Estimated by a model fitted to DFT

| Compound | Theory | Remark | Work of separation [J/m²] |
|---|---|---|---|
| ferroelectric orthorhombic ZrO2(100) covered by Li(110) | ML-predicted r2SCAN+rVV10 | this method failed a lab check: work of separation | 1.5 |